Estimated by a model fitted to DFT

## bixbyite In2O3, B on In's site next to La on In's site
ML-estimated HSE06 results
binding energy (positive if they attract) (B_In(+1) + La_In(+1) → B_In–La_In(+2)): 0.57 eV

## 4H-SiC, pair made of a vanadium-for-silicon substitution and a gallium-for-silicon substitution
ML-HSE06 results
pairing energy for Fermi energy at the valence band edge (isolated defects minus complex): 0.39 eV

## Hf0.5Zr0.5O2 in hafnia's polar orthorhombic form, with Hf and Zr in alternate (001) planes, single In atom replacing Zr paired with the Y_Zr substitutional defect at nearest-neighbour distance
ML-estimated HSE06 results
binding energy (attraction positive) for In_Zr(-1) + Y_Zr(-1) → In_Zr–Y_Zr(-2): -0.14 eV

## polar orthorhombic HfO2, C on Hf's site next to Si on Hf's site
ML-HSE06 results
binding energy (positive if they attract) (Fermi level at the host's own trapped hole's level): 0.95 eV